Machine-learning estimates, not calculations

[surrogate DFT-HSE06] sapphire (alumina), P substituting for Al next to Ti substituting for Al: E_b for p-type limit, E_F = E_v (isolated defects minus complex) = -0.6 eV
[ML-estimated DFT-HSE06] hafnium oxide (Pca21), In substituting for Hf next to P substituting for O: E_b for (In_Hf–P_O)^{2+} formed from In_Hf^{-} + P_O^{3+} (isolated defects minus complex) = 1.2 eV
[estimated DFT-HSE06] wurtzite GaN (P63mc), O on N's site next to interstitial Li: E_b for p-type limit, E_F = E_v (isolated defects minus complex) = -0.55 eV
[ML-estimated DFT-HSE06] 4H-silicon carbide, antisite C on the Si sublattice next to Te substituting for Si: E_b for p-type limit, E_F = E_v (isolated defects minus complex) = 0.18 eV
[ML-predicted DFT-HSE06] diamond cubic Si (Fd-3m), Au on Si's site next to interstitial Be: E_b for (Au_Si–Be_i)^{-} formed from Au_Si^{-} + Be_i^{0} (isolated defects minus complex) = 1.24 eV
[surrogate DFT-HSE06] alpha-quartz silica, I substituting for O next to Zr substituting for Si: E_b for (I_O–Zr_Si)^{-} formed from I_O^{0} + Zr_Si^{-} (isolated defects minus complex) = 1.47 eV
[ML-predicted DFT-HSE06] tetragonal SrTiO3 (I4/mcm), Ga on Sr's site next to Nb on Sr's site: E_b for (Ga_Sr–Nb_Sr)^{0} formed from Ga_Sr^{-} + Nb_Sr^{+} (isolated defects minus complex) = 0.19 eV
[ML-predicted DFT-HSE06] monoclinic ZrO2 (P21/c), Al on Zr's site next to Zn on Zr's site: E_b for neutral defects (isolated defects minus complex) = 1.29 eV
[ML-estimated DFT-HSE06] ordered Hf0.5Zr0.5O2 (Pc), K substituting for Zr next to an O vacancy, alloy in an ordered configuration: E_b for (K_Zr–V_O)^{3-} formed from K_Zr^{3-} + V_O^{0} (isolated defects minus complex) = 0.66 eV
[ML-DFT-HSE06] wurtzite aluminum nitride, Fe substituting for Al next to O substituting for N: E_b for neutral defects (isolated defects minus complex) = 3.11 eV
[ML-predicted DFT-HSE06] monoclinic gallium oxide, Al substituting for Ga next to B substituting for Ga: E_b for (Al_Ga–B_Ga)^{0} formed from Al_Ga^{0} + B_Ga^{0} (isolated defects minus complex) = 0.01 eV
[ML-estimated DFT-HSE06] cubic indium oxide, S substituting for O next to an interstitial Cu atom: E_b for (S_O–Cu_i)^{4+} formed from S_O^{2+} + Cu_i^{2+} (isolated defects minus complex) = -0.98 eV
[estimated DFT-HSE06] IGZO (P2/m), Fe substituting for Zn next to an interstitial N atom, alloy in an ordered configuration: E_b for (Fe_Zn–N_i)^{2+} formed from Fe_Zn^{+} + N_i^{+} (isolated defects minus complex) = -0.24 eV
[ML-predicted DFT-HSE06] 2H-molybdenum disulfide, Be substituting for Mo next to Nb substituting for Mo: E_b for n-type limit, E_F = E_c (isolated defects minus complex) = -1.24 eV